Machine-learning estimates, not calculations

Calculations on P6222 NbSi2(10-10) on Pm-3m TaIr3(100) with surrogate r2SCAN+rVV10 yield a work of separation of 5.03 J m⁻².